Machine-learning estimates for real and hypothetical materials.

crystal	functional	remark	Young's modulus of elasticity [GPa]
glassy silicon lanthanum hafnium strontium oxide (La/(Si+La+Hf+Sr) = 0.26, Hf/(Si+La+Hf+Sr) = 0.21, Sr/(Si+La+Hf+Sr) = 0.13)	ML-r2SCAN+rVV10	a learned potential made the glass	81